A Sm dopant on an Ag site in tetragonal silver aluminium sulfide (space group I4̄2d) was studied in ML-HSE06 (remark: further charges may be stable; 4f levels left out), where its charge-state transition level (+/0) referenced to the VBM equals 2.7 eV.
Te on As's site in SrCaBe4As4 (space group Pca21) was studied in ML-DD-RSH-CAM (remark: further charges may be stable), where its charge-state transition level (+/0) referenced to the VBM equals 1.2 eV.